Estimates, from a fitted model

# ML-estimated electrical resistivity [μΩ cm]; ML-estimated Debye temperature θ_D [K]
Ru0.9Os0.1 = 9.4 530
LaCo0.07Pb0.93 = 155 160
Ti4.95V0.05Se6 = 354 330
Tl2Mo3Rh = 66 250
GdCo2B2C = 54 490
V6C5O = 75 780
Na0.5Al0.98Si1.5Ga0.014 (P4/nmm) = 137 410
Gd3MnC = 306 230
Hf4ORh2 = 276 180
Er2Rh2Pb = 38.6 200
Sm2CoGe2 = 128 310
Nb3W2 (C2/m) = 9.7 310
Ga3Al4Rh4 = 32.5 420
AlMn6Ge6 = 139 480
MnO2Pd (R-3m) = 14.2 390
Ca3Sn13Ge4 = 52 200
Co3Mn2Te2 = 133 270
BaCr2Sb2 = 106 220
Ba3ZnO = 172 160
ErSiPt3 (P4mm) = 79 250
NiGa2Sb2 = 35.1 270
RhB2 = 27.6 590
Pr3Ni2B2P0.73N2.19 (I4/mmm) = 78 330
Pd1.9Cl0.1Pb0.951 = 49.2 190
SmIr9B4 (I4/mcm) = 91 310
Ta0.1Nb0.9Si0.964 = 53 510
Dy2Ga4Fe = 85 320
Fe7Co = 12.1 440
DyFe2Si2 = 87 420
OsP = 98 380
neodymium diantimonide (NdSb2) = 110 220
SnGePt5 = 70 240